Machine-learning estimates, not calculations

We ran ML-predicted r²SCAN+rVV10 on P63/mmc TaS2(0001) on P-3m1 Co2AlSi2(0001) and found that its work of separation is 0.99 J/m2. We ran ML-predicted r²SCAN+rVV10 on tetragonal IrO2 (101) on tetragonal TiH2 (101) and found that its work of separation is 4.27 J/m2. We ran ML-predicted r²SCAN+rVV10 on orthorhombic SrZnO2 (001) on rhombohedral Ba2NF (0001) and found that its work of separation is 1.34 J/m2. We ran ML-predicted r²SCAN+rVV10 on Pmmn Ag3Sn(001) on I4/mmm Pt2Si(101) and found that its work of separation is 2.06 J/m2. We ran ML-predicted r²SCAN+rVV10 on an Ir (001)/TiSi (110) (FeB type) stack (remark: this method has passed no lab check, and failed one on pairs that react) and found that its work of separation is 4.81 J/m2. When cubic Cu (111) on hexagonal PbI2 (0001) [4H polytype] is calculated with ML-predicted r²SCAN+rVV10 (remark: this method failed a lab check: work of separation), the work of separation is 0.43 J/m2. We ran ML-predicted r²SCAN+rVV10 on hexagonal YbSi2 (11-21) on cubic Cu (100) and found that its work of separation is 2.52 J/m2. When orthorhombic CaTi2O4 (021) on cubic LaRh2 (110) is calculated with ML-predicted r²SCAN+rVV10, the work of separation is 3.14 J/m2. When Tl(0001) on IrO2(100) (rutile structure) is calculated with ML-predicted r²SCAN+rVV10 (remark: this method has passed no lab check, and failed one on pairs that react), the work of separation is 1.61 J/m2. We ran ML-predicted r²SCAN+rVV10 on rhombohedral PtCoO2 (01-12) on cubic LuPd (100) and found that its work of separation is 3.95 J/m2. When Cmcm ZrSi(010) on Fm-3m NiSi2(110) is calculated with ML-predicted r²SCAN+rVV10, the work of separation is 2.36 J/m2. We ran ML-predicted r²SCAN+rVV10 on cubic LaMg2 (111) on hexagonal Ho (0001) and found that its work of separation is 2.09 J/m2. When orthorhombic ZnSiN2 (100) on orthorhombic Rb2S3 (110) is calculated with ML-predicted r²SCAN+rVV10, the work of separation is 0.61 J/m2. When tetragonal Ga2Te5 (100) on trigonal MgBr2 (0001) is calculated with ML-predicted r²SCAN+rVV10, the work of separation is 0.17 J/m2. When tetragonal K2UO4 (001) on cubic MgSe (100) is calculated with ML-predicted r²SCAN+rVV10, the work of separation is 0.32 J/m2. We ran ML-predicted r²SCAN+rVV10 on a Pt (111)/CeO2 (110) (fluorite type) stack (remark: this method failed a lab check: a work of adhesion's change between two substrates) and found that its work of separation is 1.27 J/m2. We ran ML-predicted r²SCAN+rVV10 on a Mo (110)/LaGaO3 (100) (orthorhombic perovskite type) stack (remark: this method failed a lab check: a work of adhesion's change between two substrates) and found that its work of separation is 2.49 J/m2. When P6/mmm YbSi2(10-11) on I-42d ZnGeAs2(110) is calculated with ML-predicted r²SCAN+rVV10 (remark: this method failed a lab check: work of separation), the work of separation is 1.3 J/m2. We ran ML-predicted r²SCAN+rVV10 on cubic Cu (111) on orthorhombic TaB (001) and found that its work of separation is 3.79 J/m2. We ran ML-predicted r²SCAN+rVV10 on a CoAl (110)/C-terminated Ti3AlC (001) (antiperovskite type) stack (remark: this method has passed no lab check, and failed one on pairs that react) and found that its work of separation is 3.43 J/m2. When P-6m2 MoP(0001) on Pm-3m ScPt(111) is calculated with ML-predicted r²SCAN+rVV10, the work of separation is 3.5 J/m2. When cubic YSb (100) on cubic HoRh (110) is calculated with ML-predicted r²SCAN+rVV10, the work of separation is 1.67 J/m2. When orthorhombic CaAg (001) on hexagonal InGaO3 (11-20) is calculated with ML-predicted r²SCAN+rVV10 (remark: this method failed a lab check: work of separation), the work of separation is 2.43 J/m2. We ran ML-predicted r²SCAN+rVV10 on Al(111) on Al-ended Ta2AlC(0001) (211 MAX structure) (remark: this method has passed no lab check, and failed one on pairs that react) and found that its work of separation is 2.37 J/m2. We ran ML-predicted r²SCAN+rVV10 on hexagonal Ti3SiC2 (0001) on orthorhombic SrCaSn (100) (remark: this method failed a lab check: work of separation) and found that its work of separation is 1.88 J/m2. We ran ML-predicted r²SCAN+rVV10 on cubic LaBi (100) on tetragonal Ti5Si4 (001) and found that its work of separation is 1.84 J/m2. When orthorhombic Nb3B4 (101) on cubic Mg2Sn (110) is calculated with ML-predicted r²SCAN+rVV10 (remark: this method failed a lab check: work of separation), the work of separation is 2.32 J/m2. When I-4 ZnAl2Se4(001) on Fm-3m NaCl(100) is calculated with ML-predicted r²SCAN+rVV10, the work of separation is 0.5 J/m2. When Co(0001) on NiGe(011) (MnP structure) is calculated with ML-predicted r²SCAN+rVV10 (remark: this method has passed no lab check, and failed one on pairs that react), the work of separation is 2.96 J/m2. When orthorhombic YSi (111) on orthorhombic Ag2SiO3 (001) is calculated with ML-predicted r²SCAN+rVV10 (remark: this method failed a lab check: work of separation), the work of separation is 2.32 J/m2. When P63/mmc Co(10-10) on Pnma BiF3(101) is calculated with ML-predicted r²SCAN+rVV10 (remark: this method failed a lab check: work of separation), the work of separation is 0.74 J/m2. When orthorhombic CaSO4 (001) on rhombohedral RbHoO2 (0001) is calculated with ML-predicted r²SCAN+rVV10, the work of separation is 0.24 J/m2.